These calculated values have been blurred a little, so none is exact.

With approximate HSE, the E$_{mig}$ along [0 0 1] for diffusion of O-site S via O vacancies in GeO$_{2}$ (No. 152, α-quartz, charge state 0) (remark: The program warned of excitonic_instability at the lowest form or on the highest hop, so an electronic state may not be the lowest; At the highest saddle the closed shell isn't the lowest electronic state) is 3.48 eV.
[approximate HSE06 + SOC] The conduction band offset (second layer relative to the first layer) for the Hg$_{0.125}$Zn$_{0.6875}$Cd$_{0.1875}$S–Ge heterointerface, pseudomorphic on Ge(110) (remark: this method failed a lab check: barrier for electrons) is 0.18 eV.
The conduction band offset (film relative to the substrate) that approximate r2SCAN+rVV10 with HSE06 band edges assigns to a Cu$_{2}$CdGeTe$_{4}$(001)/InP(110) stack is 0.5 eV.
Question: For GeI2 on BiITe (remark: this method failed a lab check: barrier for holes), what is the valence band offset (bottom layer relative to the top layer) in approximate r2SCAN+rVV10 with HSE06 band edges? Answer: 0.66 eV.
The approximate r²SCAN number for the GB segregation energy at the energetically preferred site of Cd in Cu at 700 K is -1.0 eV.
Property: metastable E(0/-1) - E$_{VBM}$; system: a Si atom occupying an Al lattice site in AlN; approximate PBE0 value: about 5.9 eV.
Checked the approximate r²SCAN E$_{m}$ in the (0 0 1) plane for Co interstitial migration in La$_{2}$O$_{3}$ (No. 164, hexagonal, charge state +1, unpaired electrons: 2) and got about 0.8 eV.
Based on approximate r²SCAN, the relative energy of an interstitial in the bulk of GaAs (main interface site as zero) for interstitial Li at the GaAs/Ge(001) interface (1.55×10¹⁴ per cm²) is estimated at about 0.28 eV.
Checked the approximate HSE association energy (> 0 is attractive) for La$_{\mathrm{Hf}}$[-1] + N$_{\mathrm{O}}$[+3] → (La$_{\mathrm{Hf}}$-N$_{\mathrm{O}}$)[+2] for a La atom occupying a Hf lattice site paired with a N atom occupying an O lattice site in polar orthorhombic HfO$_{2}$ (No. 29) and got about 0.98 eV.
In the case of the GaAs–In$_{0.1875}$Al$_{0.75}$Ga$_{0.0625}$As heterointerface, pseudomorphic on GaAs(001), the valence band offset (first layer relative to the second layer) from approximate HSE06 + SOC is 0.4 eV.
For Au migration by the interstitial mechanism in GeO2 (P3121, α-quartz, charge +1), the approximate r²SCAN three-dimensional diffusion barrier (upper limit) is about 1.34 eV.
Applied to a Ti atom occupying a Hf lattice site paired with an interstitial H atom in monoclinic HfO$_{2}$ (No. 14), approximate HSE gives the association energy (> 0 is attractive) for neutral defects as about 2.19 eV.
Estimated work of separation W$_{sep}$ without relaxation for the interface between FePb and Al$_{2}$O$_{3}$ (remark: a learned potential made the glass) (approximate r²SCAN): about 0.05 J/m2.
Density functional theory with approximate r2SCAN (Ansatz, on VASP's structure, spin orbit: False) puts the electron Schottky barrier shift Δφ$_{Bn}$ for Sn substituting for Si in plane 3 (site 3, 4 Si neighbors) at the a-Ni$_{0.50}$Si$_{0.50}$/Si interface, sample 4 at about 0.0 eV.
For Mo0.5W0.5S2 on MoS2, approximate r2SCAN+rVV10 with HSE06 band edges gives the conduction band offset (top layer relative to the bottom layer) as 0.3 eV.
Approximate HSE predicts the metastable E$_{CBM}$ - E(0/-1) for F on N's site next to Zn on Ga's site in wurtzite GaN (P63mc) to be about 0.3 eV.
[approximate HSE] The association energy (> 0 is attractive) for neutral defects for a Sn vacancy defect paired with an interstitial H atom in α-OSn is 2.87 eV.
